Estimates, from a fitted model

For each compound: ML-estimated static dielectric constant; ML-estimated bandgap [electronvolts]; ML-estimated melting point [K]; ML-estimated average atomic volume [Å³]; ML-estimated formation energy [eV/atom]
La3Y3In2O12 is 15.8 4.37 2319 15.14 -3.4
Li0.594Na0.006Sn2P2 is 17.3 1.28 894 24.0 -0.29
BaNb2Bi2O9 is 180 3.39 1533 13.96 -2.4
Cs2Ga2P2O7 (#44) is 6.9 5.74 1221 18.09 -2.4
(PH4)2Cr2O7 is 5.5 3.15 790 10.05 -1.3
CaBa3Ge4O12 is 10.4 4.85 1611 15.92 -2.6
Sr3Ga2O8 is 12.4 3.90 1598 13.92 -2.4
Ag3Tl2As3O12 is 10.9 2.17 995 13.98 -1.0
NdNbCu2O6 is 20.3 2.08 1752 12.12 -2.3
Ca2PdO4 is 11.8 1.63 1818 12.34 -2.2
Ba4YB3O10 is 11.7 5.54 1797 15.19 -3.2